Ta4VBiB4 (P312)
functional: ML-DFT-r2SCAN
smallest eigenvalue of the unscreened plasma frequency tensor: 2.45 eV

As1 La1 Se1 (Imm2, #44)
functional: ML-r²SCAN+rVV10
smallest eigenvalue of the unscreened plasma frequency tensor: 0.20 eV

Ag3 Cd1 (I4/mmm, #139)
functional: ML-DFT-r2SCAN
smallest eigenvalue of the unscreened plasma frequency tensor: 8.44 eV

Ag7 Zn1 (I4/mmm, #139)
functional: ML-DFT-r2SCAN
smallest eigenvalue of the unscreened plasma frequency tensor: 8.32 eV